Q: What does ML-DD-r2SCANH with spin-orbit coupling give for In₂Hg₄N₃I₅ [Amm2]?
A: The estimated band gap is 2.13 eV.

Q: What does ML-DFT-r2SCAN give for Ga₂Ba₂Te₅ [P1]?
A: The estimated band gap is 1.35 eV.

Q: What does ML-r2SCAN+D3 give for Ga₀.₁₆Ge₀.₄₄Si₀.₀₈Te₀.₃₂ glass (remark: a learned potential made the glass)?
A: The formation energy is -0.05 eV/atom.

Task: estimate the ML-r2SCAN+rVV10 result for NpY₃K₃S₈ [R3̄m] (remark: without LO-TO splitting).
Answer: highest zone-center phonon 298 cm⁻¹

Task: estimate the ML-r2SCAN+rVV10 result for the Pt(111)/CuPN₂(101) interface (remark: this method failed a lab check).
Answer: work of separation 2.53 J/m²

Q: What does ML-r2SCAN+rVV10 give for ML WSe₂ supported on AuAl₂(111)?
A: The unrelaxed work of separation is 0.49 J/m².

Task: estimate the ML-r2SCAN+rVV10 result for GeTaF₇ [P2₁].
Answer: hole mass 4.8 m_e

Q: What does ML-DFT-r2SCAN give for the (001) surface of In₁₀Rh₉ [Immm]?
A: The surface energy is 1.23 J/m².

Task: estimate the ML-r2SCAN with HSE06 band edges result for the AuCu₃/Ge(110) metal-semiconductor junction (remark: this method failed a lab check).
Answer: electron barrier 0.59 eV

Task: estimate the ML-DFT-r2SCAN result for Ni₄DyP₂ [P4₂/mnm].
Answer: bulk modulus 185 GPa

Task: estimate the ML-r2SCAN with HSE06 band edges result for the Sc_Ga defect in GaBa₂RbSe₄ [Pnma] (remark: further charges may be stable).
Answer: transition level above valence band (0/-1) 2.97 eV

Task: estimate the ML-DFT-r2SCAN result for the (310) surface of Fe₁₄InNbO₂₄ [C2] (from the bulk band edges).
Answer: ionization energy 5.06 eV